Estimated by a model fitted to DFT

We ran surrogate HSE06 on the nearest-neighbour configuration of a vacancy on the Ge sublattice and Cu at an interstitial site in rutile GeO2 and found that its binding energy (positive if they attract) (between neutral defects) is 6.45 eV. We ran estimated HSE06 on germanium replacing a hafnium atom paired with a N_O substitution in Hf0.5Zr0.5O2 in hafnia's polar orthorhombic form, with Hf and Zr in alternate (001) planes and found that its energy gain upon Ge_Hf(0) + N_O(-1) → Ge_Hf–N_O(-1) is 0.52 eV. When a single Pd atom replacing Si with an interstitial Cl atom as its nearest neighbour in silicon is calculated with estimated HSE06, the binding energy of the neutral pair is 1.47 eV. When Na at an interstitial site adjacent to the P-on-N substitution in α-GaN is calculated with ML-HSE06, the binding energy (positive if they attract) (P_N(0) + Na_i(+1) → P_N–Na_i(+1)) is 0.22 eV. When the B_Ti-Zn_Sr pair in tetragonal SrTiO3 is calculated with surrogate HSE06, the binding energy of the pair in charge state 0 is 0.2 eV. We ran ML-estimated HSE06 on the P_O-Zn_Al complex in α-Al2O3 and found that its binding energy for all-neutral constituents is 2.63 eV. We ran surrogate HSE06 on boron substituting for silicon next to a Be_i interstitial in SiGe, ordered as zinc blende (the real alloy is random) and found that its energy released by the reaction B_Si(-1) + Be_i(+2) → B_Si–Be_i(+1) is 0.97 eV. We ran surrogate HSE06 on Li on Mo's site next to Sn on Mo's site in bulk 2H-MoS2 and found that its pair binding energy at total charge -2 is 0.58 eV.